Estimated by a model fitted to DFT

{"formula": "cubic LaCd(110) on cubic MgPd(110)", "xc": "estimated r²SCAN+rVV10", "ideal work of separation (W_sep) [J m-2]": 2.04}
{"formula": "monoclinic TaAs2(20-1) on cubic Ca(111)", "xc": "estimated r²SCAN+rVV10", "ideal work of separation (W_sep) [J m-2]": 2.39}
{"formula": "B2 NdCd(100) on orthorhombic perovskite BaTiO3(010)", "xc": "estimated r²SCAN+rVV10", "remark": "this method failed a lab check: work of separation", "ideal work of separation (W_sep) [J m-2]": 1.96}
{"formula": "B1 ThSe(100) on tetragonal Mo3B2(201)", "xc": "estimated r²SCAN+rVV10", "ideal work of separation (W_sep) [J m-2]": 2.44}
{"formula": "SnSe(010) (Cmcm) on cubic GaSb(110)", "xc": "estimated r²SCAN+rVV10", "ideal work of separation (W_sep) [J m-2]": 0.35}
{"formula": "monoclinic In6S7(001) on hexagonal AcCl3(10-10)", "xc": "estimated r²SCAN+rVV10", "ideal work of separation (W_sep) [J m-2]": 0.31}
{"formula": "orthorhombic ZrSi(001) on inverse perovskite Ti3AlN(111)", "xc": "estimated r²SCAN+rVV10", "ideal work of separation (W_sep) [J m-2]": 3.42}
{"formula": "MoO2(100)/Sr(001) interface", "xc": "estimated r²SCAN+rVV10", "remark": "this method has passed no lab check, and failed one on pairs that react", "separation work [J m-2]": 1.96}
{"formula": "face-centered cubic Au(100) on rhombohedral Ti8C5(01-12)", "xc": "estimated r²SCAN+rVV10", "ideal work of separation (W_sep) [J m-2]": 2.82}
{"formula": "orthorhombic Sb2S3(100) on monoclinic HfSe3(101)", "xc": "estimated r²SCAN+rVV10", "ideal work of separation (W_sep) [J m-2]": 0.41}
{"formula": "tetragonal PtS(110) on cubic SrSe(100)", "xc": "estimated r²SCAN+rVV10", "ideal work of separation (W_sep) [J m-2]": 0.72}
{"formula": "P6222 TaGe2(0001) on P63/mcm Zr5Al3C(0001)", "xc": "estimated r²SCAN+rVV10", "ideal work of separation (W_sep) [J m-2]": 3.5}